Estimates for ideal, clean interfaces

formula & method & remark & result \\
\hline
I4/mmm TiAl₃(001) deposited on Fd3̄m Ge(100) & estimated r²SCAN+rVV10 & this method failed a lab check: work of separation & ideal work of separation (W_sep) 3 J/m² \\
Li(110)/β-gallia-type Al₂O₃(100) stack & estimated r²SCAN+rVV10 & this method failed a lab check: a work of adhesion's change between two substrates & separation work 0.9 J/m² \\
Fm3̄m Ac(111) deposited on P3̄m1 La₂O₃(0001) & estimated r²SCAN+rVV10 & this method failed a lab check: work of separation & ideal work of separation (W_sep) 1.4 J/m² \\
Fm3̄m TiC(100) deposited on P4₂/mnm NiF₂(100) & estimated r²SCAN+rVV10 & this method failed a lab check: work of separation & ideal work of separation (W_sep) 1.5 J/m² \\
R-3m KNdS2(10-14) on I-42m Cu2CdSiTe4(001) & estimated r²SCAN+rVV10 & - & ideal work of separation (W_sep) 0.6 J/m² \\
Pm3̄m HoHg(100) deposited on Fm3̄m NdSb(100) & estimated r²SCAN+rVV10 & - & ideal work of separation (W_sep) 1.8 J/m² \\
P6/mmm ThNi₂(0001) deposited on P4₂/mnm RuIn₃(101) & estimated r²SCAN+rVV10 & this method failed a lab check: work of separation & ideal work of separation (W_sep) 3.1 J/m² \\
I4̄2d CdSnP₂(110) deposited on P4̄m2 AlInAs₂(100) [zincblende (110)] & estimated r²SCAN+rVV10 & - & ideal work of separation (W_sep) 1.8 J/m² \\
I4/mmm In(110) deposited on C2/m Pt₃Si(111̄) & estimated r²SCAN+rVV10 & - & ideal work of separation (W_sep) 2.5 J/m² \\
Cmc2₁ Mg₂PN₃(100) deposited on R3m MoS₂(0001) & estimated r²SCAN+rVV10 & - & ideal work of separation (W_sep) 0.5 J/m² \\
P2₁/m HfTe₃(001) deposited on Fm3̄m NaI(100) & estimated r²SCAN+rVV10 & this method failed a lab check: work of separation & ideal work of separation (W_sep) 0.2 J/m² \\
Pm3̄m TiTc(110) deposited on I4̄2d CuAlTe₂(110) & estimated r²SCAN+rVV10 & this method failed a lab check: work of separation & ideal work of separation (W_sep) 2.1 J/m² \\
Fm3̄m Cu(100) deposited on P6₃/mmc Os(0001) & estimated r²SCAN+rVV10 & - & ideal work of separation (W_sep) 4.2 J/m² \\
Pm3̄m TaIr₃(111) deposited on Pm3̄m SrHg(111) & estimated r²SCAN+rVV10 & - & ideal work of separation (W_sep) 2.6 J/m² \\
Pnma Ni2Ge(100) on Pnma ZrGe(001) & estimated r²SCAN+rVV10 & - & ideal work of separation (W_sep) 3.1 J/m² \\
P63/mmc Co(10-10) on Fm-3m Rh(111) & estimated r²SCAN+rVV10 & - & ideal work of separation (W_sep) 4.3 J/m² \\